These calculated values have been blurred a little, so none is exact

With approximate HSE06, we obtain for a single Mg atom replacing Hf adjacent to substitutional Lu on the Hf site in monoclinic HfO2 (remark: the host may rearrange around Lu_Hf–Mg_Hf(-1)) an energy lowering upon pairing, Lu_Hf(-1) + Mg_Hf(0) → Lu_Hf–Mg_Hf(-1) of 0.51 eV.